Approximate values from a learned model for known or invented materials (not first-principles results).

[ML-r²SCAN] YAl4Ni5Pt (space group Cm, monoclinic): rms Fermi velocity ⟨v_F²⟩^(1/2) = 4.06 ×10⁵ m/s
[ML-r2SCAN+rVV10] La6GeP2Se3 (space group C2/m, monoclinic): rms Fermi velocity ⟨v_F²⟩^(1/2) = 6.34 ×10⁵ m/s
[ML-r²SCAN] Y2Ni3AuGe4 (space group P-4m2, tetragonal): rms Fermi velocity ⟨v_F²⟩^(1/2) = 6.10 ×10⁵ m/s
[ML-r²SCAN] Sr2In5Bi (space group Pbam, orthorhombic): rms Fermi velocity ⟨v_F²⟩^(1/2) = 7.65 ×10⁵ m/s
[ML-r²SCAN] MoNi4P (space group P4/nmm): rms Fermi velocity ⟨v_F²⟩^(1/2) = 2.51 ×10⁵ m/s
[ML-r²SCAN] Nb6Ta5O (space group C2/m, monoclinic): rms Fermi velocity ⟨v_F²⟩^(1/2) = 4.14 ×10⁵ m/s
[ML-r²SCAN] SrMg2AuAs (space group Pmn2_1, orthorhombic): rms Fermi velocity ⟨v_F²⟩^(1/2) = 5.77 ×10⁵ m/s
[ML-r²SCAN] Ba4CoAu2 (space group C2/m, monoclinic): rms Fermi velocity ⟨v_F²⟩^(1/2) = 2.76 ×10⁵ m/s
[ML-r2SCAN+rVV10] CrPbOS (space group Amm2): rms Fermi velocity ⟨v_F²⟩^(1/2) = 5.43 ×10⁵ m/s
[ML-r²SCAN] BaCu9Al4 (space group Ima2, orthorhombic): rms Fermi velocity ⟨v_F²⟩^(1/2) = 4.72 ×10⁵ m/s
[ML-r²SCAN] PrNd7Zn21Cr3Si16 (space group Cm, monoclinic): rms Fermi velocity ⟨v_F²⟩^(1/2) = 3.64 ×10⁵ m/s
[ML-r²SCAN] YCo2GeGa (space group I4mm): rms Fermi velocity ⟨v_F²⟩^(1/2) = 3.93 ×10⁵ m/s
[ML-r²SCAN] RhPd2Mg8 (space group C2/m, monoclinic): rms Fermi velocity ⟨v_F²⟩^(1/2) = 7.65 ×10⁵ m/s
[ML-r²SCAN] La2SiPPt2 (space group F-43m): rms Fermi velocity ⟨v_F²⟩^(1/2) = 4.03 ×10⁵ m/s
[ML-r²SCAN] YGa3Sn3Pt6 (space group P31m, trigonal): rms Fermi velocity ⟨v_F²⟩^(1/2) = 7.36 ×10⁵ m/s
[ML-r²SCAN] YRh3Ga2 (space group P-62m): rms Fermi velocity ⟨v_F²⟩^(1/2) = 4.84 ×10⁵ m/s
[ML-r²SCAN] Zr7Al21Cr14GaSi (space group P4_2/mmc, tetragonal): rms Fermi velocity ⟨v_F²⟩^(1/2) = 2.18 ×10⁵ m/s
[ML-r²SCAN] Ba5Mg4Zn4 (space group I4/m, tetragonal): rms Fermi velocity ⟨v_F²⟩^(1/2) = 3.08 ×10⁵ m/s
[ML-r²SCAN] PdInGa (space group F-43m, cubic): rms Fermi velocity ⟨v_F²⟩^(1/2) = 12.1 ×10⁵ m/s
[ML-r²SCAN] SrPdP (space group P2_13, cubic): rms Fermi velocity ⟨v_F²⟩^(1/2) = 2.88 ×10⁵ m/s
[ML-r²SCAN] Sr3Pd2Zn4 (space group C2/m, monoclinic): rms Fermi velocity ⟨v_F²⟩^(1/2) = 5.88 ×10⁵ m/s
[ML-r2SCAN+rVV10] Ti8NTe3S3 (space group R-3m): rms Fermi velocity ⟨v_F²⟩^(1/2) = 2.33 ×10⁵ m/s
[ML-r²SCAN] Sc4FeBi2 (space group I4/mcm, tetragonal): rms Fermi velocity ⟨v_F²⟩^(1/2) = 2.29 ×10⁵ m/s
[ML-r²SCAN] Ga3Pd4Si7 (space group C2/m, monoclinic): rms Fermi velocity ⟨v_F²⟩^(1/2) = 6.40 ×10⁵ m/s